Reminder to self: ML-estimated direct bandgap of LiYSnSbAs = 0.68 eV.